Estimates from a network trained on simulations for materials that may not exist (not calculations):

| Formula | Symmetry | Method | Remark | Minimum lattice thermal conductivity [W m-1 K-1] |
|---|---|---|---|---|
| Na5(AsO4)Se | P4/nmm, #129 | ML-r2SCAN meta-GGA | - | 1.0 |
| Y2AgO | Cmcm | ML-r2SCAN meta-GGA | probably metallic, and in good metals electrons carry most of the heat | 0.73 |
| GdMg4Ag3Rh6O25 | P-1, #2 | ML-r2SCAN meta-GGA | probably metallic, and in good metals electrons carry most of the heat | 1.3 |
| CoGe4Sb | Cm, #8 | ML-r²SCAN+rVV10 | probably metallic, and in good metals electrons carry most of the heat | 0.81 |
| HfWO4 | C2/m | ML-r²SCAN+U | - | 1.3 |
| Cs3TlSe3 | C2/m | ML-r²SCAN+rVV10 | - | 0.21 |
| Pd6SnBi2 | P-62m, #189 | ML-r2SCAN meta-GGA | probably metallic, and in good metals electrons carry most of the heat | 0.53 |
| Co4GeSi | Pbam, #55 | ML-r2SCAN meta-GGA | probably metallic, and in good metals electrons carry most of the heat | 1.4 |
| Fr3UF7 | Cm, #8 | ML-r²SCAN+U+rVV10 | - | 0.35 |
| Zr2(CN2)N2 | P21/c, #14 | ML-r2SCAN meta-GGA | - | 1.4 |
| V2Cu21P6 | Fm-3m, #225 | ML-r2SCAN meta-GGA | probably metallic, and in good metals electrons carry most of the heat | 1.1 |
| Gd7MgCu16Si16 | Pmna, #53 | ML-r2SCAN meta-GGA | probably metallic, and in good metals electrons carry most of the heat | 1.1 |
| Sr5AgO6 | C2/m, #12 | ML-r2SCAN meta-GGA | - | 0.9 |
| C16H11MgF2N3O2Bi | P-1, #2 | ML-r²SCAN+rVV10 | - | 0.79 |
| Ta5Bi2Te2 | Fmmm, #69 | ML-r²SCAN+rVV10 | probably metallic, and in good metals electrons carry most of the heat | 0.40 |
| Ba2InGe3 | P213, #198 | ML-r2SCAN meta-GGA | probably metallic, and in good metals electrons carry most of the heat | 0.42 |
| Ta3Cr3P2N | P-62m | ML-r2SCAN meta-GGA | probably metallic, and in good metals electrons carry most of the heat | 1.3 |
| NiAg8 | I4/mmm, #139 | ML-r2SCAN meta-GGA | probably metallic, and in good metals electrons carry most of the heat | 0.64 |
| LiFe(SO4)2 | C2/m, #12 | ML-r²SCAN+U | - | 1.4 |
| NaF | Fm-3m, #225 | ML-r2SCAN meta-GGA | - | 1.4 |
| Ho3Ta21V3Cd8 | P4/mmm, #123 | ML-r2SCAN meta-GGA | probably metallic, and in good metals electrons carry most of the heat | 0.59 |
| MnO(SO4) | C2/c, #15 | ML-r²SCAN+U | - | 1.7 |
| ScAu3 | Pmmn, #59 | ML-r2SCAN meta-GGA | probably metallic, and in good metals electrons carry most of the heat | 0.56 |
| Ca2RhIrAl | Imm2, #44 | ML-r2SCAN meta-GGA | probably metallic, and in good metals electrons carry most of the heat | 0.70 |